Output of a DFT surrogate for materials that may not exist:

| compound | space group | method | valence-band separation E_v1 − E_v2 [eV] |
|---|---|---|---|
| BaCuHgF6 | Aea2, No. 41 | ML-r²SCAN | 0.003 |